{"formula": "monoclinic Li₂MgP₂S₆", "sg": "C2/c", "xc": "ML-HSE06", "clamped-ion polarisability [Å³ per formula unit]": 30.6}
{"formula": "rhombohedral Ag₂ReBr₆", "sg": "R3̄", "xc": "ML-HSE06", "clamped-ion polarisability [Å³ per formula unit]": 31.4}
{"formula": "Lu3Au3Sb4", "sg": "I-43d", "xc": "ML-HSE06", "clamped-ion polarisability [Å³ per formula unit]": 43.5}
{"formula": "orthorhombic CsDySnS₄", "sg": "P2₁2₁2₁", "xc": "ML-r2SCAN and r2SCAN+rVV10", "clamped-ion polarisability [Å³ per formula unit]": 26.5}
{"formula": "AcLu3Co4Tc4O24", "sg": "P-4m2", "xc": "ML-HSE06", "clamped-ion polarisability [Å³ per formula unit]": 53.3}
{"formula": "tetragonal AgAsMo₂O₈", "sg": "I4̄", "xc": "ML-HSE06", "clamped-ion polarisability [Å³ per formula unit]": 21.4}
{"formula": "orthorhombic gadolinium oxynitrate", "sg": "Cmme", "xc": "ML-r2SCAN and r2SCAN+rVV10", "clamped-ion polarisability [Å³ per formula unit]": 7.8}
{"formula": "tetragonal NiZnF₄", "sg": "I4₁/a", "xc": "ML-r2SCAN and HSE06", "clamped-ion polarisability [Å³ per formula unit]": 4.89}